Machine-learned estimates follow: all values approximate what the named method would give, and none is a calculation or measurement. Some random noise has been added.

Checked the ML-r2SCAN+rVV10 interfacial work of separation for a layer of RuAl(110) on a substrate of polar orthorhombic hafnia-type HfO2(210) with O at an areal density of 10.5 nm^-2 sandwiched between them (remark: this method failed a lab check: a work of adhesion's change between two substrates) and got about 2.0 J/m2.
System: the Cd/Si(110) interface with Bi at a site normally held by Si (remark: an idealized interface); functional: ML-r2SCAN; dopant segregation energy (positive if the dopant prefers the semiconductor interior to every interface site): about -1.4 eV.
The pair stabilization energy (energy saved by combining two neutral defects into a neutral complex) that ML-HSE06 assigns to the Hf_i defect directly beside Ta at a site normally held by Ge in Ge (Fd-3m) is 1.9 eV.
If you need the neutral-pair binding energy for a single Ti vacancy immediately neighbouring a single H interstitial in TiO2 (P42/mnm), ML-HSE06 gives 3.8 eV.
Our ML-HSE06 estimate of the neutral-pair binding energy for the first-neighbour pair formed by Si occupying one O site and one Cr atom in place of a host Sc atom in bixbyite Sc2O3 is about 1.7 eV.
What does ML-HSE06 give for the neutral-pair binding energy (positive when the pair is more stable than its separate neutral parts) of one vanadium atom in an interstitial position in the first coordination shell of Si at a site normally held by O in β-Ga2O3? 1.68 eV.
Within the ML-HSE06 approximation, the pair dissociation energy (energy needed to split the neutral pair into isolated neutral defects) for the Sb_O substitutional defect in the first coordination shell of one As atom in place of a host O atom in cuprite Cu2O takes the value about -0.07 eV.
Note on Ca substituting for In directly beside the Au interstitial in InP (remark: all defects neutral): binding energy with ML-HSE06 is 1.2 eV.
The entry for a layer of Pb(111) on a substrate of Zr-ended Zr2SnC(0001) (211 MAX structure) with an amount of Zr equivalent to 0.57 ML sandwiched between them (remark: not checked against measurements) records the ML-r2SCAN work of separation (relaxed, with the impurity staying on whichever surface gives the lower energy) as 2.1 J/m2.
The solute segregation energy (energy with the dopant at its preferred interface site less that with it in the semiconductor) for interstitial N at the boundary between Si(111) and a film of LaGe (remark: an idealized interface), according to ML-r2SCAN, is about -2.4 eV.
For a system consisting of SiGe containing the B-on-Ge substitution and B at a site normally held by Si as nearest neighbours, the ML-HSE06 neutral-pair binding energy (positive when the pair is more stable than its separate neutral parts) is -0.23 eV.
ML-r2SCAN+rVV10 puts the work of separation for Cd(0001)/rock salt-type HfC(001) with Cl impurities at 3.7e14 cm⁻² between film and substrate (remark: this method has passed no lab check, and failed one on pairs that react) at 0.9 J/m².
If ML-r2SCAN is used for a layer of Ir(111) on a substrate of B-ended aluminium diboride-type TiB2(0001) with 10.8 atoms of S per square nanometre sandwiched between them (remark: not checked against measurements), the resulting work of separation after relaxation is about 0.40 J/m2.
The ML-HSE06 prediction for the neutral-state binding energy of a defect pair in rutile TiO2 with the Hf interstitial next to interstitial Cl is 2.7 eV.
Checked the ML-r2SCAN+rVV10 work of separation for the Sn(100)/Fe2P-type Pd2Si(11-21) boundary decorated with 2.8 atoms of N per square nanometre (remark: this method has passed no lab check, and failed one on pairs that react) and got 2.20 J/m².
Based on ML-r2SCAN, the segregation energy (negative when the best interface site is more stable than a site inside the semiconductor) for a substitutional Ga atom at the Si(110) face beneath a layer of SrSi (remark: an idealized interface) is estimated at -1.2 eV.
